ML-DFT-r2SCAN gives CsPbAsO4 in #11 an estimated band gap of 3.99 eV.
ML-r²SCAN+rVV10 gives a B5H4(20-1) slab in #11 a surface energy of 0.14 J m⁻².
ML-DFT-HSE06 gives Rb2NaAl3InF13 in #14 an electronic contribution to the dielectric constant of 2.17.
ML-r²SCAN with hybrid band edges gives a-V2O5 on a GaAs substrate (remark: a learned potential made the glass; this method failed a lab check) a barrier height for electrons going from the semiconductor to the insulator of 0.43 eV.
ML-r²SCAN with HSE06 band edges gives F(O) in GaAl7O12 in #148 (in the growth that favours it most) (remark: further charges may be stable) a formation energy ΔE_f with the Fermi level at the center of the bandgap of 0.89 eV.
ML-DFT-HSE06 predicts that K2Sb3Pb2BrN2O15 in #147 has an electronic contribution to the dielectric constant of 3.34.
ML-DFT-PBEsol predicts that a Ho4Bi2Sb(211) slab in #122 has a surface energy of 0.98 J m⁻².
ML-DFT-r2SCAN gives a LuPtIn(11-21) slab in #189 a surface energy of 1.21 J m⁻².
ML-r²SCAN with HSE06 band edges gives Ti(La) in La2Ti2O7 in #12 (in the growth that favours it most) (remark: further charges may be stable) a formation energy ΔE_f with the Fermi level at the center of the bandgap of 0.44 eV.
ML-DFT-r2SCAN predicts that the Ga–Mo antisite pair in MoGa5 in #182 (charge: 0) has a formation energy of a pair of neighbouring anti-site defects of 2.58 eV.
an ML model of the study of adsorption in HSE06 (starting from r²SCAN+rVV10's structures) predicts that a MgAg3(111) slab in #221 has a HSE06 adsorption energy of O of 0.92 eV.
ML-r²SCAN+rVV10 predicts that the Y2C(0001) (R-3m)/Ca3SiO(100) (Pnma) interface, fit 2 (remark: this method failed a lab check) has a W_sep of 0.79 J m⁻².
ML-DFT-r2SCAN predicts that a MgTi4C2Ga3(001) slab in #111 has an adsorption energy E_ads of S at the r2SCAN level of -2.02 eV.
ML-r²SCAN+rVV10 gives La7TlSi7Ni14Hg6 in R3m an estimated band gap of 0.00 eV.
ML-DFT-r2SCAN predicts that KTh2N3 in #71 has a CBM effective mass of 0.61 m_0.
ML-r²SCAN+rVV10 gives C16H15Cl2NO2S in P-1 a shear modulus μ of 5.0 GPa.
ML-r²SCAN+rVV10 predicts that RaSr2Cd4Se3S4 in P2/m (remark: without LO-TO splitting) has a maximum zone-center phonon frequency (no LO-TO splitting) of 292 cm⁻¹.
ML-r²SCAN+rVV10 predicts that the PtCoO2(01-12) (R-3m)/CaNb2O6(100) (Pbcn) interface (remark: this method failed a lab check) has a W_sep of 0.66 J m⁻².
ML-DFT-PBEsol predicts that Sc18Al3Sn10Sb5 in #38 has an estimated band gap of 0.00 eV.
ML-DFT-r2SCAN gives the (210) surface of VPtAl2 in P4/mmm a work function φ of 4.29 eV.
ML-DFT-r2SCAN predicts that Al(Be) in BeAl2O4 in #227 (remark: further charges may be stable) has a transition level ε(+/0) measured from the VBM of 7.38 eV.
ML-r²SCAN+U+rVV10 gives a VWO5(001) slab in #85 a VBM depth below vacuum of 6.93 eV.
ML-r²SCAN+rVV10 with HSE06 band edges gives YSi2(001) (I41/amd)/Sm2O2Te(101) (I4/mmm), fit 3 (remark: this method failed a lab check; 4f levels left out) an n-SBH of 1.23 eV.
ML-r²SCAN+rVV10 with HSE06 band edges predicts that Zr(Ba) in Ba3La2Sb4 in #1 (in the growth that favours it most) (remark: further charges may be stable) has a formation energy ΔE_f with the Fermi level at the center of the bandgap of 1.09 eV.